formula  functional  remark  conduction band offset ΔE$_{c}$ (positive if lower in the semiconductor) [eV]
Y$_{0.7}$Al$_{0.3}$O$_{1.5}$–InSb interface  ML-r2SCAN with hybrid band edges  a learned potential made the glass; this method failed a lab check  3.22
Zr$_{0.8}$Er$_{0.2}$O$_{1.9}$–WS$_{2}$ monolayer interface  ML-r2SCAN with hybrid band edges  a learned potential made the glass; this method failed a lab check; 4f levels left out  1.80
AlInO$_{3}$–MoTe$_{2}$ monolayer interface  ML-r2SCAN with hybrid band edges  a learned potential made the glass; this method failed a lab check  -0.28
Ta$_{0.9}$La$_{0.1}$O$_{2.4}$–GaN interface  ML-r2SCAN with hybrid band edges  a learned potential made the glass; this method failed a lab check  1.35